ML-HSE06 gives a (021)-oriented surface of monoclinic O4PdTe (#15) (from the bulk band edges) a VBM depth below vacuum of 7.7 eV.
ML-HSE06 on a learned potential's paths predicts that interstitial barium diffusion in monoclinic Ba2Ca4Cr3S18V3 (#11) (ion charge: 2, path: the easiest) has a migration barrier of 1.1 eV.
ML-r²SCAN+rVV10 gives a (01-1)-oriented surface of triclinic BaLi4STe2 (#2) (from the bulk band edges) a VBM depth below vacuum of 4.5 eV.
ML-r²SCAN with HSE06's shift gives amorphous Ag0.6Ta0.06Se0.34 (remark: a learned potential made the glass; this method failed a lab check) an estimated Tauc gap of 1.3 eV.
ML-r²SCAN+rVV10 with HSE06 band edges predicts that R-3m PtCoO2(01-12) on Cmcm YBO3(100) (remark: this method failed a lab check) has a φBn of 4.2 eV.
ML-r²SCAN+rVV10 predicts that monoclinic BeTe3TlZn (#8) has a ΔEf of -0.3 eV per atom.
ML-r²SCAN+rVV10 gives amorphous Si83Al17 oxynitride with 59% N (remark: a learned potential made the glass) a formation energy E_f of -1.8 eV per atom.
ML-r²SCAN+rVV10 with HSE06 band edges gives Fm-3m NaCl(100) on Pnma SrZnO2(100) a valence-band edge of the film above that of the substrate of -2.3 eV.
ML-r²SCAN, quasi-harmonic to first order predicts that tetragonal BaBi2F4O2 (#139) has a r2SCAN-calculated average linear thermal expansivity at T = 300 K of 21 ppm/K.
ML-r²SCAN gives orthorhombic Ge4Ta3U2 (#63) a bulk modulus B of 140 GPa.
ML-r²SCAN predicts that a (210)-oriented surface of orthorhombic CuPd2Sr3 (#62) has a workfunction of 2.7 eV.
ML-r²SCAN gives triclinic Bi8CuO28Si7 (#1) an estimated band gap of 0.3 eV.